Surrogate-model predictions

Compound  Functional  Separation work [J/m^2]
Co (100) (Fm3̄m) grown on PrMg₂ (100) (Fd3̄m)  surrogate r2SCAN+rVV10  3.09